Approximate values from a learned model for possibly hypothetical materials (not simulated directly)

Calculations on the (11-1) surface of PdYO3 [P21/c] with ML-r²SCAN+U+rVV10 yield an E_vac − E_VBM of 5.6 eV.
Calculations on the (001) Ba3N6Na4Si2 surface [C2/m] with ML-r2SCAN yield an E_vac − E_VBM of 1.5 eV.